Learned estimates of DFT results for known or invented materials (not simulated directly):

ML-r2SCAN+rVV10 predicts that hexagonal cadmium sulfide (11-20)/yttrium nitride (100) (remark: this method failed a lab check) has a work of separation W_sep of 0.74 J/m².
ML-r2SCAN+rVV10 predicts that Bi2GeO5(100)/Ru7B3(0001) (remark: this method failed a lab check) has a work of separation W_sep of 2.43 J/m².
ML-r2SCAN+rVV10 gives P4mm PbTiO3(100) on Pm-3m BaSnO3(100) (remark: this method failed a lab check) a work of separation W_sep of 2.74 J/m².
ML-r2SCAN+rVV10 predicts that Nb2AlC(0001)/strontium selenide (100) (remark: this method failed a lab check) has a work of separation W_sep of 1.25 J/m².
ML-r2SCAN+rVV10 gives P63/mmc Tl(10-10) on P42/mmc PtS(100) (remark: this method failed a lab check) a work of separation W_sep of 1.61 J/m².
ML-r2SCAN+rVV10 predicts that gold(111)/tungsten dioxide (100) [P4_2/mnm], lattice match 4 (remark: this method failed a lab check) has a work of separation W_sep of 0.61 J/m².
ML-r2SCAN+rVV10 predicts that ruthenium(10-11)/copper zinc germanium sulfide (001) (remark: this method failed a lab check) has a work of separation W_sep of 2.26 J/m².
ML-r2SCAN+rVV10 predicts that P41212 Ti5Si4(001) on F-43m ZnS(110) (remark: this method failed a lab check) has a work of separation W_sep of 1.72 J/m².
ML-r2SCAN+rVV10 gives SrPd2(111)/calcium chromate (110) (remark: this method failed a lab check) a work of separation W_sep of 1.74 J/m².
ML-r2SCAN+rVV10 predicts that BaNb7O9(001)/diiridium phosphide (100), lattice match 2 (remark: this method failed a lab check) has a work of separation W_sep of 2.71 J/m².
ML-r2SCAN+rVV10 predicts that Fm-3m PrH2(110) on P-3m1 BaMg2As2(0001) (remark: this method failed a lab check) has a work of separation W_sep of 1.15 J/m².
ML-r2SCAN+rVV10 gives nickel disilicide (111)/tetragonal barium titanate (110) (remark: this method failed a lab check) a work of separation W_sep of 1.35 J/m².
ML-r2SCAN+rVV10 gives ruthenium diboride (001)/ceria(111) (remark: this method failed a lab check) a work of separation W_sep of 1.93 J/m².
ML-r2SCAN+rVV10 predicts that nickel monoaluminide (110)/magnesium germanium phosphide (110) (remark: this method failed a lab check) has a work of separation W_sep of 1.72 J/m².
ML-r2SCAN+rVV10 predicts that rubidium hexachloroplatinate (111)/ε-GaSe(0001) (remark: this method failed a lab check) has a work of separation W_sep of 0.24 J/m².
ML-r2SCAN+rVV10 gives Pm-3m K3OI(100) on P-62m TaN(10-10) (remark: this method failed a lab check) a work of separation W_sep of 2.57 J/m².